Approximate values from a learned model for materials that may not exist.

At the ML-HSE06 + SOC level, the InGaAs (In content 6.25%)/In0.9375Al0.0625As0.25P0.75 heterojunction, pseudomorphic on GaAs(001) (remark: this method failed a lab check) shows a valence band offset Ev(In0.0625Ga0.9375As) − Ev(In0.9375Al0.0625As0.25P0.75) of 0.17 eV.
At the ML-HSE06 + SOC level, the AlAsSb (Sb content 18.75%)/HgZnS (Hg content 43.75%) heterojunction, pseudomorphic on MgS0.4375Se0.5625(001) (remark: this method failed a lab check) shows a valence band offset Ev(AlAs0.8125Sb0.1875) − Ev(Hg0.4375Zn0.5625S) of 0.79 eV.
At the ML-HSE06 + SOC level, the Al0.25Ga0.75As0.6875P0.3125/GaAs heterojunction, pseudomorphic on GaAs(110) (remark: this method failed a lab check) shows a valence band offset Ev(Al0.25Ga0.75As0.6875P0.3125) − Ev(GaAs) of -0.24 eV.
At the ML-HSE06 + SOC level, the InGaAs (In content 75%)/CdSSe (Se content 43.75%) heterojunction, pseudomorphic on GaSb(001) (remark: this method failed a lab check) shows a valence band offset Ev(In0.75Ga0.25As) − Ev(CdS0.5625Se0.4375) of 1.01 eV.
According to ML-HSE06 + SOC, AlP0.125Sb0.875/In0.1875Al0.8125As0.5Sb0.5 on InP(001) (remark: this method failed a lab check) has a valence band offset Ev(AlP0.125Sb0.875) − Ev(In0.1875Al0.8125As0.5Sb0.5) of 0.23 eV.
At the ML-HSE06 + SOC level, the InGaAs (In content 75%)/AlGaP (Al content 31.25%) heterojunction, pseudomorphic on GaP(001) (remark: this method failed a lab check) shows a valence band offset Ev(In0.75Ga0.25As) − Ev(Al0.3125Ga0.6875P) of 1.13 eV.
At the ML-HSE06 + SOC level, the In0.1875Al0.0625Ga0.75Sb/In0.5Al0.5As0.6875Sb0.3125 heterojunction, pseudomorphic on In0.375Al0.625Sb(001) (remark: this method failed a lab check) shows a valence band offset Ev(In0.1875Al0.0625Ga0.75Sb) − Ev(In0.5Al0.5As0.6875Sb0.3125) of 0.37 eV.
At the ML-HSE06 + SOC level, the InAlAs (In content 50%)/Zn0.3125Cd0.1875Mg0.5Se heterojunction, pseudomorphic on InP(110) (remark: this method failed a lab check) shows a valence band offset Ev(In0.5Al0.5As) − Ev(Zn0.3125Cd0.1875Mg0.5Se) of 1.16 eV.
At the ML-HSE06 + SOC level, the In0.8125Al0.1875As0.3125P0.6875/CdS heterojunction, pseudomorphic on InP(001) (remark: this method failed a lab check) shows a valence band offset Ev(In0.8125Al0.1875As0.3125P0.6875) − Ev(CdS) of 0.99 eV.
According to ML-HSE06 + SOC, In0.4375Al0.5625Sb/Zn0.75Mg0.25Se on AlSb(001) (remark: this method failed a lab check) has a valence band offset Ev(In0.4375Al0.5625Sb) − Ev(Zn0.75Mg0.25Se) of 1.28 eV.
At the ML-HSE06 + SOC level, the ZnMgSe (Zn content 68.75%)/Al0.5Ga0.5As0.8125P0.1875 heterojunction, pseudomorphic on GaAs(001) (remark: this method failed a lab check) shows a valence band offset Ev(Zn0.6875Mg0.3125Se) − Ev(Al0.5Ga0.5As0.8125P0.1875) of -0.89 eV.
At the ML-HSE06 + SOC level, the InAlSb (In content 25%)/InAlAs (In content 56.25%) heterojunction, pseudomorphic on GaSb(001) (remark: this method failed a lab check) shows a valence band offset Ev(In0.25Al0.75Sb) − Ev(In0.5625Al0.4375As) of 0.48 eV.
According to ML-HSE06 + SOC, In0.1875Ga0.8125As0.375P0.625/AlAs0.5625Sb0.4375 on In0.375Al0.625As(001) (remark: this method failed a lab check) has a valence band offset Ev(In0.1875Ga0.8125As0.375P0.625) − Ev(AlAs0.5625Sb0.4375) of -0.05 eV.
According to ML-HSE06 + SOC, the GaAsSb (Sb content 62.5%)/InAlAs (In content 50%) heterojunction, pseudomorphic on InP(001) (remark: this method failed a lab check) has a valence band offset Ev(GaAs0.375Sb0.625) − Ev(In0.5Al0.5As) of 0.81 eV.
According to ML-HSE06 + SOC, the In0.875Ga0.125As0.875Sb0.125/ZnSeTe (Te content 18.75%) heterojunction, pseudomorphic on InP(001) (remark: this method failed a lab check) has a valence band offset Ev(In0.875Ga0.125As0.875Sb0.125) − Ev(ZnSe0.8125Te0.1875) of 0.81 eV.
According to ML-HSE06 + SOC, In0.125Ga0.875As/In0.375Al0.25Ga0.375As on AlAs0.9375P0.0625(110) (remark: this method failed a lab check) has a valence band offset Ev(In0.125Ga0.875As) − Ev(In0.375Al0.25Ga0.375As) of 0.02 eV.
At the ML-HSE06 + SOC level, the ZnCdSe (Zn content 31.25%)/InGaP (In content 93.75%) heterojunction, pseudomorphic on InP(001) (remark: this method failed a lab check) shows a valence band offset Ev(Zn0.3125Cd0.6875Se) − Ev(In0.9375Ga0.0625P) of -0.33 eV.
According to ML-HSE06 + SOC, the Zn0.1875Hg0.8125S0.5625Te0.4375/Al0.0625Ga0.9375As0.75Sb0.25 heterojunction, pseudomorphic on Al0.875Ga0.125As(001) (remark: this method failed a lab check) has a valence band offset Ev(Zn0.1875Hg0.8125S0.5625Te0.4375) − Ev(Al0.0625Ga0.9375As0.75Sb0.25) of -0.13 eV.
According to ML-HSE06 + SOC, the AlGaAs (Al content 56.25%)/Ge heterojunction, pseudomorphic on GaAs(001) (remark: this method failed a lab check) has a valence band offset Ev(Al0.5625Ga0.4375As) − Ev(Ge) of -0.94 eV.
According to ML-HSE06 + SOC, the ZnO/InAlN (In content 31.25%) heterojunction, pseudomorphic on GaN(10−10) (remark: this method failed a lab check) has a valence band offset Ev(ZnO) − Ev(In0.3125Al0.6875N) of 0.13 eV.
At the ML-HSE06 + SOC level, the In0.625Al0.1875Ga0.1875As/InGaAs (In content 56.25%) heterojunction, pseudomorphic on InP(001) (remark: this method failed a lab check) shows a valence band offset Ev(In0.625Al0.1875Ga0.1875As) − Ev(In0.5625Ga0.4375As) of -0.09 eV.
At the ML-HSE06 + SOC level, the AlGaN (Al content 75%)/InAlN (In content 37.5%) heterojunction, pseudomorphic on AlN(0001) (remark: this method failed a lab check) shows a valence band offset Ev(Al0.75Ga0.25N) − Ev(In0.375Al0.625N) of -0.78 eV.
According to ML-HSE06 + SOC, Zn0.5Cd0.5Se/In0.8125Ga0.1875As on InP(001) (remark: this method failed a lab check) has a valence band offset Ev(Zn0.5Cd0.5Se) − Ev(In0.8125Ga0.1875As) of -0.91 eV.
According to ML-HSE06 + SOC, the ZnSSe (Se content 68.75%)/Zn0.1875Cd0.8125S0.9375Se0.0625 heterojunction, pseudomorphic on GaP(001) (remark: this method failed a lab check) has a valence band offset Ev(ZnS0.3125Se0.6875) − Ev(Zn0.1875Cd0.8125S0.9375Se0.0625) of 0.38 eV.